Estimated by a model fitted to DFT

ML-r²SCAN+rVV10 predicts that Ca₂Ta₂O₇(110) covered by GaSb(110) has a work of separation of 0.42 J/m².
ML-r²SCAN+rVV10 gives Pmmn Cu3Al(100) on P63/mmc Na3Sb(10-10) (remark: this method failed a lab check: work of separation) a work of separation of 0.85 J/m².
ML-r²SCAN+rVV10 gives HfGe₂(010) covered by Ru₇B₃(0001) a work of separation of 4.32 J/m².
ML-r²SCAN+rVV10 gives GeSb₂Te₄(0001) covered by As₂S₃(010) a work of separation of 0.25 J/m².
ML-r²SCAN+rVV10 gives Ta₂Si(112) covered by Ti₂O(101̄0) a work of separation of 5.28 J/m².
ML-r²SCAN+rVV10 gives Mg₃Sb₂(0001) covered by TiSe₂(0001) (remark: this method failed a lab check: work of separation) a work of separation of 0.74 J/m².
ML-r²SCAN+rVV10 gives ZnSe(110) covered by hexagonal GaN(112̄0) a work of separation of 0.79 J/m².
ML-r²SCAN+rVV10 predicts that Cmcm YSi(010) on R-3m KErS2(10-14) (remark: this method failed a lab check: work of separation) has a work of separation of 1.26 J/m².
ML-r²SCAN+rVV10 gives Fm-3m DyH2(111) on P63/mmc GaSe(0001) (remark: this method failed a lab check: work of separation) a work of separation of 0.83 J/m².
ML-r²SCAN+rVV10 gives K₂SO₄(001) covered by Mo₂B(101) (remark: this method failed a lab check: work of separation) a work of separation of 0.73 J/m².
ML-r²SCAN+rVV10 predicts that Zr₃Si(100) covered by Ir(100) has a work of separation of 5.76 J/m².
ML-r²SCAN+rVV10 gives TiN(001)/Ti₅Si₃(101̄0) (remark: this method has passed no lab check, and failed one on pairs that react) a work of separation of 1.9 J/m².
ML-r²SCAN+rVV10 predicts that P63/mmc Zn(0001) on I-42d ZnCN2(110) (remark: this method failed a lab check: work of separation) has a work of separation of 0.44 J/m².
ML-r²SCAN+rVV10 predicts that Pnma Ni2Ge(001) on Cmc21 Mg2PN3(100) (remark: this method failed a lab check: work of separation) has a work of separation of 1.74 J/m².
ML-r²SCAN+rVV10 predicts that tetragonal GeO₂(101) covered by Nb₃B₂(111) (remark: this method failed a lab check: work of separation) has a work of separation of 4.21 J/m².
ML-r²SCAN+rVV10 predicts that Zr₅Te₆(112̄0) covered by Na(110) has a work of separation of 0.86 J/m².
ML-r²SCAN+rVV10 predicts that Imm2 SrSi6N8(110) on C2/m NiPS3(001) has a work of separation of 0.36 J/m².
ML-r²SCAN+rVV10 gives TaN(112̄0) [P6̄m2] covered by ThRh₃(111) a work of separation of 4.4 J/m².
ML-r²SCAN+rVV10 predicts that Rh₂P(111) covered by YZn(111) has a work of separation of 3.03 J/m².
ML-r²SCAN+rVV10 predicts that PbTe(100) covered by Ni₃S₂(101̄1) (remark: this method failed a lab check: work of separation) has a work of separation of 0.65 J/m².
ML-r²SCAN+rVV10 predicts that Pm-3m YMg(110) on Pm-3m NbRh3(111) has a work of separation of 3.63 J/m².
ML-r²SCAN+rVV10 gives K₃P(101̄0) covered by HfIr₃(111) (remark: this method failed a lab check: work of separation) a work of separation of 1.16 J/m².
ML-r²SCAN+rVV10 predicts that cubic ZnS(110) covered by MnPt(110) (remark: this method failed a lab check: work of separation) has a work of separation of 1.24 J/m².
ML-r²SCAN+rVV10 gives NbSi₂(0001) covered by β-Co(111) a work of separation of 4.29 J/m².
ML-r²SCAN+rVV10 gives ZrIr₃(110) covered by ThRh₃(111) a work of separation of 4.26 J/m².
ML-r²SCAN+rVV10 gives Pr₂O₂Te(101) covered by WSi₂(001) (remark: this method failed a lab check: work of separation) a work of separation of 1.11 J/m².
ML-r²SCAN+rVV10 predicts that I4/mmm NbPd3(112) on C2/m TaSb2(20-1) has a work of separation of 2.55 J/m².
ML-r²SCAN+rVV10 gives Im-3m Nb(100) on P63/mmc NiSb(0001) a work of separation of 4.21 J/m².
ML-r²SCAN+rVV10 gives SrHg(100) covered by AuSn₄(010) a work of separation of 1.85 J/m².
ML-r²SCAN+rVV10 predicts that SnTe(111) covered by Bi₂O₂Se(101) has a work of separation of 0.39 J/m².
ML-r²SCAN+rVV10 predicts that CoSn(202̄1) covered by TaN(112̄0) [P6̄m2] has a work of separation of 3.1 J/m².
ML-r²SCAN+rVV10 gives FeS₂(100) covered by GdTaO₄(001) a work of separation of 1.65 J/m².